These calculated values have been blurred a little, so none is exact.

Note on Mn_Al or Mn_Ga at the Al0.5Ga0.5As/GaAs(001) interface (1.56 x 10^14 cm^-2): energy relative to the main interface site (in place of Ga, in the interior of GaAs) with approximate r²SCAN is about -0.05 eV.
For the energy relative to the main interface site (in place of Ge, in the first atomic layer of Si0.5Ge0.5) for Tl_Ge or Tl_Si at the Si0.5Ge0.5/Ge(001) heterointerface (1.55 x 10^14 cm^-2) (remark: the alloy is an ordered stand-in), the approximate r²SCAN value is about 0.12 eV.
With exchange and correlation described by approximate HSE, the energy relative to the main interface site (in place of Si, in the second atomic layer of Si) for Se_Ge or Se_Si at the Ge/Si(111) interface (1.95 x 10^14 cm^-2) is 0.0 eV.
[approximate HSE] The energy relative to the main interface site (in place of In, in the interior of InP) for Sc_Ga or Sc_In at the In0.5Ga0.5As/InP(001) interface (1.43 x 10^14 cm^-2) is about -0.02 eV.
In the approximate HSE description of Mn in place of Al or Ga at the interface of AlAs on GaAs(001) (1.56×10¹⁴ per cm²), the energy relative to the main interface site (in place of Ga, in the interior of GaAs) is 0.0 eV.
Within approximate r²SCAN, the energy relative to the main interface site (in place of Si, in the first atomic layer of Si0.5Ge0.5) for an interfacial Al_Ge or Al_Si defect in the Si0.5Ge0.5/Si(111) heterostructure (1.95 x 10^14 cm^-2) (remark: the alloy is an ordered stand-in) comes to about -0.04 eV.
When Bi_Ge or Bi_Si at the Ge/Si(111) interface (1.95 x 10^14 cm^-2) is treated with approximate r²SCAN, the energy relative to the main interface site (in place of Ge, in the second atomic layer of Ge) is about 0.1 eV.
Using approximate r²SCAN, we find that the energy relative to the main interface site (as an interstitial, in the interior of Si0.75Ge0.25) for an interfacial Mg_Ge or Mg_Si defect in the Si0.75Ge0.25/Si(110) heterostructure (1.19 x 10^14 cm^-2) (remark: another sort of site lies lower; the alloy is an ordered stand-in) is about -0.1 eV.
